Estimated by a model fitted to DFT

Within ML-predicted r2SCAN+rVV10, AgMg (110)/CaZrO3 (001) (remark: this method failed a lab check: a work of adhesion's change between two substrates) is found to have a work of separation of 1.3 J/m².
Within ML-predicted r2SCAN+rVV10, Cs2O (10-14) with a ThRh3 (100) overlayer (remark: this method failed a lab check: work of separation) is found to have a work of separation of 1.4 J/m².
Within ML-predicted r2SCAN+rVV10, SrO (100) with a Ba3SnO (100) overlayer (remark: this method failed a lab check: work of separation) is found to have a work of separation of 0.7 J/m².
NbB2 (0001) with a Hf5Al3N (0001) overlayer was studied in ML-predicted r2SCAN+rVV10, where its work of separation equals 4.9 J/m².
ZnSnP2 (110) with a SrRuO3 (100) overlayer was studied in ML-predicted r2SCAN+rVV10 (remark: this method failed a lab check: work of separation), where its work of separation equals 1.6 J/m².
Within ML-predicted r2SCAN+rVV10, Fm-3m CoSi2(111) on P3121 AlAsO4(0001) (remark: this method failed a lab check: work of separation) is found to have a work of separation of 0.9 J/m².
AgAlTe2 (101) with a GaP (110) overlayer was studied in ML-predicted r2SCAN+rVV10, where its work of separation equals 0.6 J/m².
Within ML-predicted r2SCAN+rVV10, SrAg5 (0001) with a LaGa2 (0001) overlayer is found to have a work of separation of 2 J/m².
Within ML-predicted r2SCAN+rVV10, CuRhO2 (01-12) with a Pd (100) overlayer (remark: this method failed a lab check: work of separation) is found to have a work of separation of 2.3 J/m².
Cu2CdSiS4 (010) with an AlN (10-10) overlayer was studied in ML-predicted r2SCAN+rVV10, where its work of separation equals 0.9 J/m².
WN (10-10) with a Ta (100) overlayer was studied in ML-predicted r2SCAN+rVV10, where its work of separation equals 4.1 J/m².
AlInN2 (110) [wurtzite (10-10)] with a hexagonal MoS2 (0001) overlayer was studied in ML-predicted r2SCAN+rVV10, where its work of separation equals 0.6 J/m².
Within ML-predicted r2SCAN+rVV10, ZnAs2 (100) with an InF3 (10-14) overlayer is found to have a work of separation of 0.9 J/m².
Ba2BiSbO6 (01-12) with a Co2Al9 (001) overlayer was studied in ML-predicted r2SCAN+rVV10 (remark: this method failed a lab check: work of separation), where its work of separation equals 1.4 J/m².
Within ML-predicted r2SCAN+rVV10, YCu5 (10-10) with a ZrIr3 (111) overlayer is found to have a work of separation of 3.8 J/m².
SnF3 (100) with an Ir4Si5 (001) overlayer was studied in ML-predicted r2SCAN+rVV10 (remark: this method failed a lab check: work of separation), where its work of separation equals 0.9 J/m².
SrWO4 (001) with a Sr3Ti2O7 (001) overlayer was studied in ML-predicted r2SCAN+rVV10, where its work of separation equals 0.8 J/m².
Sr (001)/PtSi (011) was studied in ML-predicted r2SCAN+rVV10 (remark: this method has passed no lab check, and failed one on pairs that react), where its work of separation equals 2.2 J/m².
Bi2Te3 (0001) with a Sb (0001) overlayer was studied in ML-predicted r2SCAN+rVV10 (remark: this method failed a lab check: work of separation), where its work of separation equals 0.4 J/m².
Within ML-predicted r2SCAN+rVV10, Cr (110)/LiCl (110) (remark: this method failed a lab check: a work of adhesion's change between two substrates) is found to have a work of separation of 0.8 J/m².
Within ML-predicted r2SCAN+rVV10, Re (0001) with a PtTe (0001) overlayer is found to have a work of separation of 2 J/m².
Within ML-predicted r2SCAN+rVV10, CaO (100) with a NbB (001) overlayer (remark: this method failed a lab check: work of separation) is found to have a work of separation of 1.2 J/m².
Within ML-predicted r2SCAN+rVV10, C2/m NbAs2(001) on P63/mmc Lu(0001) is found to have a work of separation of 4.3 J/m².
P-3m1 Er2O2Se(01-11) on C2/c GdNbO4(010) was studied in ML-predicted r2SCAN+rVV10, where its work of separation equals 0.9 J/m².